Output of a DFT surrogate for real and hypothetical materials

Compound & Symmetry & Method & Result \\
\hline
MgPtAuIn & F-43m & ML-r2SCAN & ε″ (interband, 0.5 eV) 51 \\
vanadium oxide V$_{4}$O$_{9}$ & Pnma & ML-r2SCAN & reflectivity at the bottom of the spectral dip 14.5 % \\